Machine-learning estimates, not calculations

We ran estimated HSE06 hybrid DFT on a pair made of a Cu-for-Be substitution and an O monovacancy in α-BeO and found that its Eb for Cu_Be (q = -1) + V_O (q = +1) ⇌ (Cu_Be–V_O) (q = 0) (energy released on pairing) is 2.92 eV.

When Sn on C's site next to interstitial Mn in 4H-SiC in P63mc is calculated with ML-predicted HSE06 hybrid DFT, the Eb for Fermi energy at the valence band edge (energy released on pairing) is 0.04 eV.

When Sr on Ga's site next to interstitial K in zinc-blende GaP in F-43m is calculated with ML-HSE06 hybrid DFT, the Eb for Sr_Ga (q = -1) + K_i (q = +1) ⇌ (Sr_Ga–K_i) (q = 0) (energy released on pairing) is 0.56 eV.

When a pair made of a C-for-O substitution and a Cl-for-O substitution in B4 ZnO is calculated with ML-HSE06 hybrid DFT, the Eb for Fermi energy at the valence band edge (energy released on pairing) is -1.43 eV.